# Values estimated by a neural network for materials that may not exist

cubic LaPb$_3$(100) on top of cubic ZrRu(110) by ML-r2SCAN+rVV10 (remark: this method failed a lab check) => ideal work of separation 2.48 J/m^2
K$_{0.5}$Na$_{0.5}$Ta$_{0.25}$Nb$_{0.75}$O$_3$/Sr$_{0.5}$Ba$_{0.5}$TiO$_3$ heterojunction, coherently strained to (001)-oriented K$_{0.5}$Na$_{0.5}$Ta$_{0.25}$Nb$_{0.75}$O$_3$ by an ML model of a dielectric-dependent hybrid + SOC (remark: this method failed a lab check) => valence band offset of the first layer with respect to the second layer -0.31 eV